Source of all values: a machine-learned model estimating the named method's output, not calculations or measurements. Some random noise has been added.

With the estimated r2SCAN functional, the segregation energy per dopant atom for S at a site normally held by Si located at the SiGe(001)/amorphous Al0.6Hf0.4O1.7 boundary (remark: an idealized interface; a learned potential made the glass) works out to about -1.1 eV.
With estimated r2SCAN, the interface segregation energy for substitutional P on the Si site at the junction of Mo3Ga and Si(111) (remark: an idealized interface) is -0.6 eV.
With estimated r2SCAN, the minimum segregation energy (interface minus semiconductor interior, at the most favourable site) for O at an interstitial site placed at the amorphous SnO2-on-Si(001) interface (remark: an idealized interface; a learned potential made the glass) is -0.8 eV.
Estimated r2SCAN interface segregation energy (lowest-energy interface site minus semiconductor bulk site) for the C_i defect at the plane of contact between HfGe and Si(110) (remark: an idealized interface): -1.96 eV.
Estimated r2SCAN | the Pt/Ge(001) interface with Si on the Ge sublattice (remark: an idealized interface) | segregation energy per dopant atom | about -0.34 eV
